These calculated values have been blurred a little, so none is exact

When a hafnium–calcium defect pair (Hf_Y–Ca_Y) in cubic Y2O3 (space group Ia-3, No. 206) is calculated with approximate HSE06 (remark: at or just beyond a band edge in HSE06), the (-1/-2) CTL above the VBM is 5.74 eV.
When a manganese–beryllium defect pair (Mn_Ga–Be_Ga) in GaN is calculated with approximate HSE06, the (0/-1) CTL above the VBM is 0.75 eV.
We ran approximate HSE06 on a vacancy–tin defect pair (V_Ga–Sn_Ga) in GaAs (remark: Sn_Ga–v_Ga can rearrange into a lower defect) and found that its (-1/-2) CTL above the VBM is 0.26 eV.
When C on O's site next to Si on Al's site in α-Al2O3 (space group R-3c) is calculated with approximate HSE06, the (-1/-3) CTL above the VBM is 7.79 eV.
We ran approximate HSE06 on N on O's site next to Ta on Hf's site in HfO2 (space group Pca21) and found that its (+1/0) CTL above the VBM is 1.66 eV.
We ran approximate HSE06 on a carbon–sulfur defect pair (C_i–S_C) in C (space group Fd-3m, No. 227) (remark: the host may rearrange around S_C–C_i(0)) and found that its (+1/0) CTL above the VBM is 1.05 eV.
When a hydrogen–vacancy defect pair (H_i–V_O) in sinoite (Si2N2O) is calculated with approximate HSE06 (remark: v_O–H_i(+3) is lower with its parts further apart; the atom fills the vacancy), the (+3/+1) CTL above the VBM is -0.26 eV.
When a hydrogen–aluminum defect pair (H_i–Al_Zr) in baddeleyite (ZrO2) is calculated with approximate HSE06, the (+1/0) CTL above the VBM is 0.43 eV.
When a vacancy–magnesium defect pair (V_O–Mg_Hf) in ordered Hf0.5Zr0.5O2 (space group Pc, No. 7) (alloy in an ordered configuration) is calculated with approximate HSE06 (remark: the host may rearrange around Mg_Hf–v_O(+2); a lower state of Mg_Hf–v_O(+2) may be missing), the (+2/0) CTL above the VBM is 0.81 eV.
When aluminum on the silicon site (Al_Si) in HfSiO4 (space group I41/amd, No. 141) is calculated with approximate HSE06, the (0/-1) CTL above the VBM is 0.42 eV.
We ran approximate HSE06 on a magnesium–beryllium defect pair (Mg_Si–Be_Si) in 4H-SiC (remark: at or just beyond a band edge in HSE06) and found that its (+1/0) CTL above the VBM is -0.17 eV.
We ran approximate HSE06 on a hydrogen–vacancy defect pair (H_i–V_B) in cubic BN and found that its (0/-1) CTL above the VBM is 1.91 eV.
We ran approximate HSE06 on a nitrogen–indium defect pair (N_O–In_Ga) in β-Ga2O3 (remark: In_Ga–N_O(+4) can rearrange into a lower defect; In_Ga–N_O(+4) has rearranged away from the named sites; In_Ga–N_O(+4) may not be converged; the host may rearrange around In_Ga–N_O(+4)) and found that its (+4/+1) CTL above the VBM is 0.73 eV.
When a zirconium–oxygen defect pair (Zr_Al–O_N) in AlN is calculated with approximate HSE06, the (-1/-2) CTL above the VBM is 5.28 eV.
When a silicon–copper defect pair (Si_Zn–Cu_Zn) in ZnO is calculated with approximate HSE06, the (+2/+1) CTL above the VBM is 2.06 eV.
We ran approximate HSE06 on a strontium–strontium defect pair (Sr_La–Sr_La) in rhombohedral perovskite LaAlO3 (remark: the host may rearrange around Sr_La–Sr_La(+1)) and found that its (+1/0) CTL above the VBM is -0.07 eV.